Surrogate-model predictions (not simulated directly).

With ML-HSE06, we obtain for Cs4PbBr6 [No. 167] an estimated band gap of 4.70 eV. Calculations on the (041) face of ZrSb [No. 63] with ML-r2SCAN+rVV10 yield a surface energy of 1.25 J/m². Calculations on Vac_S migration in BaAu2GeS4 [No. 23] (ion charge: -2, path: the easiest) with ML-HSE06 on a learned potential's paths yield a migration barrier of 0.79 eV. With ML-r2SCAN+rVV10, we obtain for Nb2O5(100) with a CuMnAs(110) overlayer (remark: this method failed a lab check) a work of separation of 0.96 J/m². With ML-r²SCAN, we obtain for a neutral Hf vacancy defect in BaHfWN4 [No. 11] (Hf-rich limit) a formation energy of 9.65 eV. With ML-r2SCAN+rVV10, we obtain for LiTbS2 [R-3m] a mean electron effective mass of 0.48 electron masses. With ML-r²SCAN, we obtain for Re3Sc deposited on a-ZrO2 (remark: a learned potential made the glass) a unrelaxed work of separation of 3.94 J/m². Calculations on amorphous SiO2–Ta2O5–La2O3 (88.9 mol% SiO2, 6.1 mol% Ta2O5, 5 mol% La2O3) with an ML model of a learned potential yield a density of 3.07 g/cm³. With ML-r2SCAN with HSE06 band edges, we obtain for a native O interstitial in CaNd3OsCO10 [No. 2] (in the growth regime where the defect forms most readily) (remark: further charges may be stable) a formation energy with Fermi level in mid gap of 1.89 eV. With ML-r2SCAN+rVV10 with HSE06 band edges, we obtain for InVO4(011) on BaMg2P2(0001), coincidence cell 2 a valence offset (film less substrate) of -3.24 eV. Calculations on ordered PtSn0.25Si0.75 [No. 4] with ML-r²SCAN yield a formation energy of -0.57 eV per atom. Calculations on amorphous Al32Si62O6 (at.%, 2.358 g/cm3) with ML-r2SCAN+rVV10 (remark: a learned potential made the glass) yield a Young's modulus of 115 GPa.